ML-DFT (r2SCAN) gives trigonal Y₃Zn₄Ga₂Cu₄Ag₃ in P321 a predicted band gap of 0.00 eV.